Estimates for ideal, clean interfaces

Ta(110)–O-terminated PdCoO<sub>2</sub>(0001) interface; surrogate r2SCAN+rVV10 (remark: this method has passed no lab check, and failed one on pairs that react); work of separation W<sub>sep</sub> 5.4 J m-2
R-3m Ti<sub>5</sub>Al<sub>2</sub>C<sub>3</sub>(0001) grown on P6<sub>3</sub>/mmc Ho(10-11); surrogate r2SCAN+rVV10; work of separation W<sub>sep</sub> 2.9 J m-2